Q: What does ML-r2SCAN+rVV10 give for a bilayer of CaBi2Te4 (remark: this method failed a lab check)?
A: The work of separation is 0.290 J/m².

Task: estimate the ML-r2SCAN and r2SCAN+rVV10 result for TaF2Cl2 (Immm).
Answer: electronic permittivity 3.32

Task: estimate the ML-r2SCAN+rVV10 result for a bilayer of Sr3Fe2O5Cl2 (remark: this method failed a lab check).
Answer: work of separation 0.346 J/m²

Task: estimate the ML-r²SCAN result for MgHf5Ru6 (Immm).
Answer: formation energy -0.74 eV per atom